* KLiU₂S₅ (I4/mcm): ML-HSE predicted electronic band gap 1.84 eV
* SrDy2CuO5 (Pnma): ML-HSE (remark: 4f levels left out) predicted electronic band gap 3.80 eV
* RbHgAuS₂ (P2/c): ML-HSE predicted electronic band gap 2.56 eV
* Y₄Pt₃Se (Cmcm): ML-HSE predicted electronic band gap 0.00 eV
* YHClBr (C2/m): ML-HSE predicted electronic band gap 4.81 eV
* BiHfCl₇ (Pmc2₁): ML-HSE predicted electronic band gap 4.50 eV
* CuVTaO₅ (C2/m): ML-HSE predicted electronic band gap 2.04 eV
* Ba₄TeSeI₂ (P2/m): ML-HSE predicted electronic band gap 0.00 eV
* Cu2SnPS4F (P212121): ML-HSE predicted electronic band gap 2.24 eV
* KPdB₃O₆ (C222₁): ML-HSE predicted electronic band gap 3.85 eV
* ZrSnW₂N₆ (P2₁/c): ML-HSE predicted electronic band gap 1.15 eV
* MgGa₂SiN₄ (Pmn2₁): ML-evGW0 predicted electronic band gap 5.10 eV